Ga45Co6Sn2Bi3Au4 (space group P4/mmm); ML-r²SCAN; daylight through a 10 nm film: 12 %
tetragonal SnO2(110)/hexagonal Li3As(0001) stack; ML-r2SCAN+rVV10 with HSE06 band edges; conduction offset (film less substrate): -1.4 eV